| Formula | Symmetry | Method | Remark | Result |
|---|---|---|---|---|
| a-Si0.62Sr0.38O1.62 | - | ML-HSE | a learned potential made the glass | predicted bandgap with tail states 5.4 eV |
| PbNa4S4 | P-42_1c, no. 114 | ML-r²SCAN+rVV10 | - | heat of formation -1.0 eV/atom |
| Y2Pa(061) surface | Cmcm, no. 63 | ML-r²SCAN+rVV10 | - | electron work function 3.5 eV |
| a-Si0.92Sr0.08O1.92 | - | ML-r²SCAN | a learned potential made the glass | predicted bandgap with tail states 4.6 eV |